Estimates for ideal, clean interfaces

Compound; Theory; Remark; W_sep [J/m2]
cubic Rb2SnCl6(110) on cubic Cs2PtCl6(110); ML-r2SCAN+rVV10; -; 0.4
monoclinic CuAl(001) on cubic CdS(100); ML-r2SCAN+rVV10; this method failed a lab check: work of separation; 1.8
Re(0001) on a BeAl2O4(101) substrate; ML-r2SCAN+rVV10; this method failed a lab check: a work of adhesion's change between two substrates; 1.7
trigonal Ta2C(10-10) on L-Mg2NF(101); ML-r2SCAN+rVV10; this method failed a lab check: work of separation; 1.8
rhombohedral RbSmSe2(0001) on cubic PbSe(100); ML-r2SCAN+rVV10; -; 0.2
tetragonal TaTe4(100) on hexagonal CrSb(10-10); ML-r2SCAN+rVV10; -; 0.6
hexagonal Zr3Al3C5(0001) on monoclinic MoO2(100); ML-r2SCAN+rVV10; -; 2.8
tetragonal TiAlN2(001) [rock salt (100)] on orthorhombic CaAg(001); ML-r2SCAN+rVV10; -; 1.2
Pm-3m TiTc(111) on P42/mnm GeO2(101); ML-r2SCAN+rVV10; this method failed a lab check: work of separation; 3.7
Fm-3m NiSi2(111) on Fm-3m CaO(100); ML-r2SCAN+rVV10; this method failed a lab check: work of separation; 1.1
cubic YB12(111) on hcp Er(0001); ML-r2SCAN+rVV10; -; 4.7
monoclinic Pt3Si(11-1) on CsCl-type PrCd(110); ML-r2SCAN+rVV10; -; 3.3
body-centered tetragonal In(001) on cubic TiC(100); ML-r2SCAN+rVV10; -; 1.6
P21/m HfTe3(001) on R-3 BaSnF6(01-12); ML-r2SCAN+rVV10; this method failed a lab check: work of separation; 0.2
orthorhombic Cu3Sn(001) on bcc Cr(111); ML-r2SCAN+rVV10; -; 3
tetragonal Ta3B2(100) on loellingite FeAs2(010); ML-r2SCAN+rVV10; this method failed a lab check: work of separation; 2.7
B2 TbMg(110) on cubic ScPt(110); ML-r2SCAN+rVV10; -; 2.2
rhombohedral Ni3Se2(10-11) on trigonal Ta2C(10-10); ML-r2SCAN+rVV10; -; 3.6
cubic SrHg(110) on hexagonal ZrB2(10-11); ML-r2SCAN+rVV10; -; 1.8
Pbcn V2C(111) on P42/mmc PtS(110); ML-r2SCAN+rVV10; this method failed a lab check: work of separation; 3.8
tetragonal FePd(001) on hexagonal Mg(0001); ML-r2SCAN+rVV10; -; 3
cubic LuS(100) on ferroelectric orthorhombic HfO2(100); ML-r2SCAN+rVV10; this method failed a lab check: work of separation; 1.3
RuAl(110) on Sr-ended SrHfO3(010) (orthorhombic perovskite structure); ML-r2SCAN+rVV10; this method failed a lab check: a work of adhesion's change between two substrates; 1
Ca(111) on a NaTaO3(001) substrate; ML-r2SCAN+rVV10; this method failed a lab check: a work of adhesion's change between two substrates; 1.6